Estimates, from a fitted model

Columns: ML-estimated hardness [GPa]; ML-estimated total thermal conductivity [W/(m K)]
Sn₂TiY₂As₂O₁₄ is 7.4, 3.62
NaSbAu is 1.73, 13.5
Al₂Co₃Si₃ is 11.1, 48.2
Ca-Mn-Mg-Al compound Ca₀.₉₂₁₇Mn₀.₀₀₉₃Mg₂.₀₆₁Al₀.₀₀₈ is 2.06, 41.9
SrYGe (strontium yttrium germanide) is 2.77, 2.87